A fitted model's guesses for known or invented materials:

single-layer PbI2/W(110) by ML-r2SCAN+rVV10 with HSE06 band edges (remark: this method failed a lab check) -> Schottky barrier height for electrons 1.06 eV